{"formula": "monoclinic thallium manganese vanadium chloride (TlMnVCl6)", "sg": "P2_1/m", "xc": "ML-r2SCAN+U+rVV10", "hole effective mass mh* [m₀]": 4.2}
{"formula": "BaAg2SnS4", "sg": "I222", "case": "Sn vacancy", "xc": "ML-r2SCAN+rVV10 with HSE06 band edges", "remark": "further charges may be stable", "(0/−1) thermodynamic transition level above the valence band edge [eV]": 0.13}
{"formula": "melt-quenched amorphous Ge25As30P13Te32", "xc": "ML-r2SCAN+rVV10", "remark": "a learned potential made the glass", "mass density ρm [g/cc]": 4.99}
{"formula": "orthorhombic lithium thulium hafnium oxide (LiTmHfO4)", "sg": "Pnma", "xc": "ML-DFT-r2SCAN", "remark": "without LO-TO splitting", "highest optical phonon frequency at Γ [cm-1]": 764}
{"formula": "monoclinic ordered Na0.25Li0.75TaGaN3", "sg": "C2/c", "xc": "ML-DFT-r2SCAN", "high-frequency dielectric constant": 6.19}
{"formula": "In0.5625Al0.1875Ga0.25As–InxGa1−xAs (x = 0.625) heterointerface on InP(001)", "xc": "ML-HSE06+SOC", "remark": "this method failed a lab check", "valence band offset ΔEv (positive if lower in In0.625Ga0.375As) [eV]": -0.12}
{"formula": "ScAl2N3", "sg": "P63/mmc", "xc": "ML-DFT-HSE06", "estimated VBM–CBM gap [eV]": 2.50}
{"formula": "GaAs/AlAs0.125P0.875 on GaAs0.1875P0.8125(001)", "xc": "ML-HSE06+SOC", "remark": "this method failed a lab check", "conduction band offset ΔEc (positive if lower in GaAs) [eV]": -0.52}
{"formula": "trigonal SnZr6Nd2GeN3", "sg": "P31m", "xc": "ML-DFT-PBEsol", "ΔEf [eV atom⁻¹]": -1.15}
{"formula": "orthorhombic intermetallic Ba2MgBi2", "sg": "Cmc2_1", "case": "aluminum replacing magnesium (Al_Mg)", "xc": "ML-r2SCAN+rVV10 with HSE06 band edges", "remark": "further charges may be stable", "(+1/0) thermodynamic transition level above the valence band edge [eV]": 0.95}
{"formula": "monoclinic H13C17IBrN5", "sg": "Cm", "case": "(001) face", "xc": "ML-r2SCAN+rVV10", "ionization potential (IP) [eV]": 5.37}
{"formula": "tetragonal In2LiAsSe2", "sg": "I-4m2", "xc": "ML-r2SCAN+rVV10", "bulk modulus K [GPa]": 42.3}
{"formula": "CsGaZrBr6", "sg": "P-31c", "xc": "ML-r2SCAN+rVV10", "hole effective mass mh* [m₀]": 11.5}
{"formula": "tetragonal intermetallic CsAu2Bi2", "sg": "I4/mmm", "case": "(110) face", "xc": "ML-r2SCAN+rVV10", "surface energy per unit area [J/m^2]": 0.42}
{"formula": "RuSi (100) (P2_13) contacted by Ni3Se2 (10-11) (R32)", "xc": "ML-r2SCAN+rVV10 with HSE06 band edges", "remark": "this method failed a lab check", "barrier height ΦBn [eV]": 0.45}
{"formula": "tetragonal intermetallic Nb4NiRh4", "sg": "I4/mmm", "xc": "ML-DFT-r2SCAN", "estimated VBM–CBM gap [eV]": 0.00}